Task: estimate the ML-r2SCAN with HSE06 band edges result for a Cu-on-In antisite (Cu_{In}) in Cu₂HgIn₂S₅ (Cm, #8) (remark: further charges may be stable).
Answer: acceptor ionization energy (0/−) 0.05 eV

Task: estimate the ML-r2SCAN+rVV10 result for BL Ta₂Cl (remark: this method failed a lab check).
Answer: work of separation 0.448 J/m^2

Q: What does ML-HSE06 hybrid DFT give for substitutional O on the P site (O_{P}) in Mg₂Si₂AsP₃ (C2, #5) (remark: further charges may be stable)?
A: The charge-state transition level (+/0) referenced to the VBM is 1.15 eV.

Task: estimate the ML-r2SCAN+rVV10 with HSE06 band edges result for a hexagonal ZnO(0001)A/cubic CdTe(111)B junction.
Answer: valence band step from the substrate to the film -1.37 eV

Q: What does ML-r2SCAN+rVV10 give for amorphous In₂O₃-doped SiO₂ (5.8 mol% In₂O₃) (remark: a learned potential made the glass)?
A: The gravimetric density is 2.63 g/cm³.

Q: What does ML-r2SCAN meta-GGA give for Sr₂RuCu₃Al₄ (P-4m2, #115)?
A: The ΔHf is -0.27 eV atom⁻¹.

Task: estimate the ML-r2SCAN+rVV10 result for Y₆FeSi₂S₁₄ (P3, #143) (at a temperature of 300 K).
Answer: κ_lat without phonon-isotope scattering 1.44 W m-1 K-1

Q: What does ML-r2SCAN meta-GGA give for Ca4ZnSi3 (Pmm2)?
A: The elastic shear modulus is 36.7 GPa.

Q: What does ML-r2SCAN+U and HSE06 give for Ba₁₃Cr₄Sb₂Si₂O₂₈ (C2/m, #12)?
A: The static dielectric constant κ is 16.7.

Task: estimate the ML-r2SCAN+rVV10 result for a-Al₀.₄₁Ti₀.₃Ga₀.₂Y₀.₀₉OxNy (N/(N+O) = 0.46) (remark: a learned potential made the glass).
Answer: gravimetric density 4.07 g/cm³

Task: estimate the ML-HSE06, on the structure from r2SCAN+U result for Rb₂Tl₃PuO₆ (C2/m, #12).
Answer: ε∞ 4.73

Task: estimate the ML-r2SCAN meta-GGA result for the (11-1) surface of Y2W2C3 (C2/m).
Answer: F adsorption energy (r2SCAN) -3.11 eV

Task: estimate the ML-HSE06 hybrid DFT result for the (110) surface of CsSmP4O12 (P21/c) (from the bulk band edges) (remark: 4f levels left out).
Answer: ionization energy 8.45 eV

Q: What does ML-r2SCAN meta-GGA give for Zr₂TiRh₅ (Pbam, #55)?
A: The bulk modulus is 208 GPa.

Q: What does ML-r2SCAN meta-GGA give for Y and Sc on each other's sites in Y2ScGe2 (P4/mbm) (charge: 0)?
A: The formation energy of a close antisite pair is 0.46 eV.

Task: estimate the ML-r2SCAN+rVV10 result for SrLaCuSe₂S (Cmcm, #63).
Answer: predicted bandgap 1.43 eV